HgCdSe2 [P-4m2], Cd migration by the vacancy mechanism, charge: 2, path: the easiest by ML-r²SCAN+rVV10 on a learned potential's paths -> migration energy 0.89 eV